# Learned estimates of DFT results for real and hypothetical materials

ML-r2SCAN+rVV10 run on As₀.₆₂Te₀.₂₆Sb₀.₀₆Sn₀.₀₆ glass (remark: a learned potential made the glass) finished: ρ = 5.4 g/cm³
ML-r2SCAN+rVV10 run on Se₀.₅₇Sb₀.₂₈Te₀.₁₅ glass (remark: a learned potential made the glass) finished: ρ = 5.2 g/cm³